According to ML-r²SCAN, the (110) Mg4Sn2N surface (space group I4_1/amd, No. 141) has an E_surf of 0.79 J m-2.